Task: estimate the ML model of a learned potential result for amorphous Al14Ge17Sb18Se51 (at.%).
Answer: density 4.6 g cm⁻³

Q: What does an ML model of a learned potential give for amorphous La47Al37Si12Ti4 oxide?
A: The density is 4.7 g cm⁻³.

Q: What does an ML model of a learned potential give for amorphous Si64Y36 oxynitride with 16% N?
A: The density is 3.5 g cm⁻³.

Q: What does an ML model of a learned potential give for amorphous As54Se46 (at.%)?
A: The density is 4.3 g cm⁻³.

Task: estimate the ML model of a learned potential result for amorphous Se71La24Y5 oxide.
Answer: density 4.2 g cm⁻³

Task: estimate the ML model of a learned potential result for amorphous Ga10Ge14Te76.
Answer: density 5.4 g cm⁻³

Task: estimate the ML model of a learned potential result for amorphous As67S33 (at.%).
Answer: density 3.7 g cm⁻³

Q: What does an ML model of a learned potential give for amorphous Ge26As9Te38Se27 (at.%)?
A: The density is 4.8 g cm⁻³.

Q: What does an ML model of a learned potential give for amorphous Ga19Ge32Se49 (at.%)?
A: The density is 4.7 g cm⁻³.

Task: estimate the ML model of a learned potential result for amorphous S60As20Sb20.
Answer: density 3.5 g cm⁻³

Task: estimate the ML model of a learned potential result for amorphous SiO2–SrO–Al2O3 (68.8 mol% SiO2, 25.4 mol% SrO, 5.8 mol% Al2O3).
Answer: density 2.9 g cm⁻³

Task: estimate the ML model of a learned potential result for amorphous Si0.47Ta0.34Mg0.19O1.37N0.41.
Answer: density 4.7 g cm⁻³

Q: What does an ML model of a learned potential give for amorphous Al49Ta27S24 oxide?
A: The density is 4.1 g cm⁻³.

Task: estimate the ML model of a learned potential result for amorphous TiO2–SiO2 (63 mol% TiO2, 37 mol% SiO2).
Answer: density 3.3 g cm⁻³

Task: estimate the ML model of a learned potential result for amorphous Si0.74Ti0.15Al0.11O1.03N0.61.
Answer: density 2.8 g cm⁻³

Task: estimate the ML model of a learned potential result for amorphous La2O3–Al2O3–SiO2 (44 mol% La2O3, 39.4 mol% Al2O3, 16.5 mol% SiO2).
Answer: density 4.7 g cm⁻³